Machine-learning estimates, not calculations

compound & system & method & remark & result \\
\hline
4H-SiC & 1NN complex of an interstitial Co atom with C at an interstitial site & surrogate HSE06 & shallow levels aren't counted & ε(+1/0) − E_V 1.77 eV \\
polar orthorhombic HfO2 & Al on Hf's site next to interstitial O & ML-predicted HSE06 & - & neutral binding energy 1.07 eV \\